Values estimated by a neural network for real and hypothetical materials.

[ML-DFT (r2SCAN)] amorphous Ca71B17Mg12 (remark: a learned potential made the glass): gravimetric density = 2.05 g/cm3
[ML-r²SCAN+rVV10] amorphous Nb0.55Zr0.38Al0.07O2.24 (remark: a learned potential made the glass): gravimetric density = 4.77 g/cm3
[ML-r²SCAN+rVV10] amorphous Nb0.74B0.2Ca0.06O2.21 (remark: a learned potential made the glass): gravimetric density = 3.88 g/cm3
[ML-r²SCAN+rVV10] amorphous In65Al19Ga9Sn7 oxide (remark: a learned potential made the glass): gravimetric density = 6.14 g/cm3
[ML-r²SCAN+rVV10] amorphous Sr36Hf34Ta30 oxide (remark: a learned potential made the glass): gravimetric density = 7.17 g/cm3
[ML-r²SCAN+rVV10] amorphous Si56Ge32Ca12 oxide (remark: a learned potential made the glass): gravimetric density = 2.90 g/cm3
[ML-r²SCAN+rVV10] amorphous Zn0.63Al0.37O1.185 (remark: a learned potential made the glass): gravimetric density = 4.46 g/cm3
[ML-DFT (r2SCAN)] amorphous Ga0.64Mo0.25Bi0.11 (remark: a learned potential made the glass): gravimetric density = 8.02 g/cm3
[ML-r²SCAN+rVV10] amorphous Al0.43Mg0.31B0.17Si0.09O1.39 (remark: a learned potential made the glass): gravimetric density = 2.82 g/cm3
[ML-DFT (r2SCAN)] amorphous Ta0.74Al0.14B0.12 (remark: a learned potential made the glass): gravimetric density = 14.06 g/cm3
[ML-r²SCAN+rVV10] amorphous Zn0.44Al0.35Sn0.12Ga0.09O1.34 (remark: a learned potential made the glass): gravimetric density = 4.82 g/cm3
[ML-r²SCAN+rVV10] amorphous In33Te17Se21S29 (remark: a learned potential made the glass): gravimetric density = 5.08 g/cm3
[ML-r²SCAN+rVV10] amorphous Fe66Si34 oxide (remark: a learned potential made the glass): gravimetric density = 3.83 g/cm3
[ML-r²SCAN+rVV10] amorphous AlBSiOxNy (Al:B:Si = 43:30:27, O:N = 10:90) (remark: a learned potential made the glass): gravimetric density = 2.91 g/cm3
[ML-r²SCAN+rVV10] amorphous Ge0.11Te0.24Se0.65 (remark: a learned potential made the glass): gravimetric density = 4.66 g/cm3
[ML-r²SCAN+rVV10] amorphous Si0.8P0.13Zr0.07O2.065 (remark: a learned potential made the glass): gravimetric density = 2.42 g/cm3
[ML-r²SCAN+rVV10] amorphous Zr47Ta46Ge7 oxide (remark: a learned potential made the glass): gravimetric density = 6.58 g/cm3
[ML-r²SCAN+rVV10] amorphous Hf0.7Te0.17Nb0.13O2.065 (remark: a learned potential made the glass): gravimetric density = 7.91 g/cm3
[ML-r²SCAN+rVV10] amorphous Al72B12Zn11Ba5 oxide (remark: a learned potential made the glass): gravimetric density = 3.40 g/cm3
[ML-r²SCAN+rVV10] amorphous Ti0.8Hf0.2O2 (remark: a learned potential made the glass): gravimetric density = 5.16 g/cm3
[ML-r²SCAN+rVV10] amorphous Zr54Nb46 oxide (remark: a learned potential made the glass): gravimetric density = 5.06 g/cm3
[ML-DFT (r2SCAN)] amorphous Ti0.57Zr0.23Co0.2 (remark: a learned potential made the glass): gravimetric density = 5.87 g/cm3
[ML-DFT (r2SCAN)] amorphous Ta0.24B0.24N0.52 (remark: a learned potential made the glass): gravimetric density = 8.00 g/cm3
[ML-r²SCAN+rVV10] amorphous La0.71Sr0.15Ta0.14O1.565 (remark: a learned potential made the glass): gravimetric density = 6.32 g/cm3
[ML-r²SCAN+rVV10] amorphous Ti57Nb21Ba11Zr11 oxide (remark: a learned potential made the glass): gravimetric density = 4.50 g/cm3
[ML-r²SCAN+rVV10] amorphous AlMgOxNy (Al:Mg = 87:13, O:N = 84:16) (remark: a learned potential made the glass): gravimetric density = 3.08 g/cm3
[ML-r²SCAN+rVV10] amorphous Si0.76Sc0.17Al0.07O1.88 (remark: a learned potential made the glass): gravimetric density = 2.48 g/cm3
[ML-r²SCAN+rVV10] amorphous Te0.63Zr0.37O2 (remark: a learned potential made the glass): gravimetric density = 5.28 g/cm3
[ML-r²SCAN+rVV10] amorphous Al0.93Zr0.07O1.535 (remark: a learned potential made the glass): gravimetric density = 3.38 g/cm3
[ML-r²SCAN+rVV10] amorphous Ti0.7P0.18Ba0.12O1.97 (remark: a learned potential made the glass): gravimetric density = 3.84 g/cm3
[ML-r²SCAN+rVV10] amorphous Ga0.11Si0.13Sb0.54Te0.22 (remark: a learned potential made the glass): gravimetric density = 5.56 g/cm3
[ML-DFT (r2SCAN)] amorphous W0.65Mg0.19Si0.16 (remark: a learned potential made the glass): gravimetric density = 12.93 g/cm3